Surrogate-model predictions

With ML-r2SCAN+rVV10, we obtain for cubic RhSi(110)/cubic PbTe(100) (remark: this method failed a lab check: work of separation) a W_sep of 0.9 J/m2.